Provenance: each value below was estimated by a machine-learned model emulating the named method, and none was calculated or measured. Some random noise has been added.

Within ML-estimated DFT-HSE06, the stepwise interstitial binding energy for the complex formed when a single palladium interstitial joins a single GaV defect in α-germanium (remark: all defects neutral) comes to about 3.20 eV.
Checked the ML-estimated r2SCAN+rVV10 relaxed separation work (lower of the values for leaving the impurity on the film or on the substrate) for Ag(001) on rock salt-type TiN(001) with 11.2 atoms of hydrogen per square nanometre between them (remark: this method has passed no lab check, and failed one on pairs that react) and got about 1.25 J m⁻².
Turning to an extra vanadium atom between lattice sites at the interface of HfZn2 (relaxed from COD 7221109) on Si(110) (remark: an idealized interface), the ML-estimated DFT-r2SCAN segregation energy (energy change on moving the dopant from inside the semiconductor to its most stable interface site) amounts to -3.6 eV.
According to ML-estimated DFT-HSE06, the binding energy of the complex (neutral pair from neutral constituents, positive means attraction) for a C_O-C_i pair in ordered Hf0.5Zr0.5O2 (Pc, monoclinic, ordered alloy structure) equals 3.3 eV.
According to ML-estimated r2SCAN+rVV10, the work of separation after relaxation for the interface between Bi(0001) and anti-anatase-type Mo2N(100) containing 3.0e14 nitrogen atoms per square centimetre (remark: this method has passed no lab check, and failed one on pairs that react) equals 0.44 J m⁻².
